# Surrogate-model predictions for materials that may not exist

Within ML-r2SCAN+rVV10 with HSE06 band edges, monolayer SnS on HfSiS (remark: this method failed a lab check) is found to have an electron barrier of 1.60 eV.
Within ML-r2SCAN+rVV10 with HSE06 band edges, ML BiOCl contacted by ZrSiTe (remark: this method failed a lab check) is found to have an electron barrier of 0.21 eV.
ML InSe contacted by TaSe2 was studied in ML-r2SCAN+rVV10 with HSE06 band edges (remark: this method failed a lab check), where its electron barrier equals 1.41 eV.
ML MoSe2 contacted by VTe2 was studied in ML-r2SCAN+rVV10 with HSE06 band edges (remark: this method failed a lab check), where its electron barrier equals 1.03 eV.
ML TiS3 contacted by Cd(10-10) was studied in ML-r2SCAN+rVV10 with HSE06 band edges (remark: this method failed a lab check), where its electron barrier equals 0.17 eV.
Within ML-r2SCAN+rVV10 with HSE06 band edges, ML SnSe2 contacted by Co(0001) (remark: this method failed a lab check) is found to have an electron barrier of 0.12 eV.
ML MoTe2 contacted by Ti(10-10) was studied in ML-r2SCAN+rVV10 with HSE06 band edges (remark: this method failed a lab check), where its electron barrier equals 0.76 eV.
Within ML-r2SCAN+rVV10 with HSE06 band edges, ML PtSe2 contacted by NiAl(110) (remark: this method failed a lab check) is found to have an electron barrier of 1.02 eV.
Within ML-r2SCAN+rVV10 with HSE06 band edges, monolayer WSe2 on Ru(0001) (remark: this method failed a lab check) is found to have an electron barrier of 0.84 eV.
ML InSe contacted by Rh(110) was studied in ML-r2SCAN+rVV10 with HSE06 band edges (remark: this method failed a lab check), where its electron barrier equals 0.70 eV.
monolayer WS2 on NiSi2(110) was studied in ML-r2SCAN+rVV10 with HSE06 band edges (remark: this method failed a lab check), where its electron barrier equals 1.01 eV.
Within ML-r2SCAN+rVV10 with HSE06 band edges, ML SnS2 contacted by Pb(111) (remark: this method failed a lab check) is found to have an electron barrier of 0.16 eV.
ML BiOI contacted by Ag(100) was studied in ML-r2SCAN+rVV10 with HSE06 band edges (remark: this method failed a lab check), where its electron barrier equals -0.57 eV.
Within ML-r2SCAN+rVV10 with HSE06 band edges, ML BiOBr contacted by VSe2 (remark: this method failed a lab check) is found to have an electron barrier of 0.34 eV.
ML HfS2 contacted by NiTe2 was studied in ML-r2SCAN+rVV10 with HSE06 band edges (remark: this method failed a lab check), where its electron barrier equals 0.28 eV.
Within ML-r2SCAN+rVV10 with HSE06 band edges, ML HfSe2 contacted by Nb2CS2 (remark: this method failed a lab check) is found to have an electron barrier of 0.88 eV.